compound, space group, functional, remark, predicted energy band gap [eV]
Ba2HgO2At2, C2/m, ML-HSE06, -, 3.54
HoBO3, P-1, ML-HSE06, 4f levels left out, 7.04
CoGeO3, R-3, ML-GW (G0W0 from r2SCAN), -, 3.11
Ga4SiSb2Te, I-4, ML-HSE06, -, 1.17
TlYP2S6, Cmmm, ML-HSE06, -, 2.93
K3PPdSe7, P-1, ML-HSE06, -, 2.09
C13H20ClNO2, P-1, ML-HSE06, -, 4.56
MnAl4As4S, R3m, ML-HSE06, -, 2.06
V4O5F7, Pnnm, ML-HSE06, -, 2.59
Be2NOF5, P3, ML-HSE06, -, 4.73
Ba2AgAsSe, P6_3/mmc, ML-HSE06, -, 1.03
K8Ba3CaHg4Sb8, P-42c, ML-HSE06, -, 0.88
InAl7Nb8O32, Pm, ML-HSE06, -, 4.98
Ni3O2Br2, P2_1/m, ML-HSE06, -, 3.43
AlRhO3, R-3, ML-HSE06+D3, -, 3.78
NH4Ta4F13, I-4, ML-HSE06, -, 4.54
AgCu2GeH8, P-1, ML-HSE06, -, 1.49
Ru2WO7, Pc, ML-HSE06, -, 0.71
Rb2NpPuS4, P2/m, ML-HSE06, -, 1.44
BiAlTe3, P2_1/c, ML-HSE06, -, 1.40
Ca6Zr2Ni4As7, I4/mmm, ML-HSE06, -, 0.00
RaZnSeTe, P6_3mc, ML-DD-r2SCANH with spin-orbit coupling, -, 2.08
RbLiScAgI6, Fm-3m, ML-HSE06, -, 3.01
GaSbSe3, R3m, ML-HSE06, -, 0.77